Output of a DFT surrogate for possibly hypothetical materials (not calculations):

[ML-r²SCAN+rVV10] perovskite yttrium scandate: cohesive energy per atom = 7.3 eV atom⁻¹
[ML-r²SCAN+rVV10] C20H36Sn2 (space group P-1): cohesive energy per atom = 4.3 eV atom⁻¹
[ML-r²SCAN] LiFeBe4 (space group F-43m): cohesive energy per atom = 3.6 eV atom⁻¹
[ML-r²SCAN] Ni8Ge2Sr (space group C2/m): cohesive energy per atom = 4.4 eV atom⁻¹